Note: every value here is a machine-learned estimate of the named method's result; none was calculated or measured. Some random noise has been added.

The estimated HSE06 association energy (energy released on pairing, with all species neutral) for a single H interstitial in the first coordination shell of an interstitial Nb atom in Si (Fd-3m) is 1.21 eV.
Applied to the nearest-neighbour pair of Na substituting for Ge and Au occupying one Si site in SiGe (F-43m), estimated HSE06 gives the pair binding strength (energy by which the neutral pair lies below its separate neutral constituents) as 1.7 eV.
Result for interstitial Mn added to a cluster of two Ge substituted next to a vacancy in Si (Fd-3m), estimated HSE06 level, interstitial detachment energy (cost of moving the added interstitial far from the cluster, all species neutral): about 3.5 eV.
This section concerns the dopant-decorated vacancy GaTeV in germanium (remark: all defects neutral), whose total vacancy-dopant binding energy in estimated HSE06 is 3.74 eV.
Our estimated HSE06 estimate of the incremental binding energy (separate cluster and interstitial minus the combined complex, all neutral) for the Al_i defect attached to a complex of one vacancy and four Al on adjoining lattice sites in Ge is 2.22 eV.
Based on estimated HSE06, the neutral-pair binding energy (positive when the pair is more stable than its separate neutral parts) for Al at an interstitial site paired with substitutional W at nearest-neighbour distance in Ge is estimated at 1.8 eV.
Evaluating the defect binding energy (pair and separate parts all uncharged, positive means bound) for the 1NN complex of Al at a site normally held by Ge with the La_Si substitutional defect in SiGe, ordered as zinc blende (the real alloy is random) with estimated HSE06 gives about 1.14 eV.
When SiGe, ordered as zinc blende (the real alloy is random) containing the Pd_i defect and the Cd-on-Ge substitution as nearest neighbours is treated with estimated HSE06, the association energy (energy released on pairing, with all species neutral) is about 1.8 eV.
